Rough figures, taken from calculations and perturbed at random

diamond cubic silicon (Fd$\bar{3}$m, no. 227), aluminum-sulfur pair (Al$_\text{Si}$–S$_\text{Si}$) by approximate HSE06 (remark: at or just beyond a band edge in HSE06) -> (1-/0) acceptor level below the conduction band 0.57 eV
4H-silicon carbide, silicon-site germanium next to silicon-site vanadium by approximate HSE06 -> (1-/0) acceptor level below the conduction band 0.91 eV